# Learned estimates of DFT results for possibly hypothetical materials (not calculations)

[ML-r2SCAN] Rh3V on amorphous SiO2 (remark: a learned potential made the glass; this method failed a lab check): effective workfunction Φ_eff = 4.47 eV
[ML-HSE06+SOC] ZnCdS (81.25% Zn)/Zn0.8125Cd0.1875S0.75Se0.25 on GaAs0.5P0.5(110) (remark: this method failed a lab check): conduction band discontinuity ΔEc (positive if higher in Zn0.8125Cd0.1875S0.75Se0.25) = -0.01 eV